ML estimates for real and hypothetical materials (not calculations):

Calculations on Ag5FeNa3RbCsTe3 (Pmn21) with ML-r2SCAN+rVV10 yield a formation energy from the elements of -0.44 eV per atom.
Calculations on zinc beryllium selenide (ZnBeSe2) (Cm) (temp. 300 K) with ML-r2SCAN+rVV10 yield a k_L (no isotope scattering) of 19.1 W/m·K.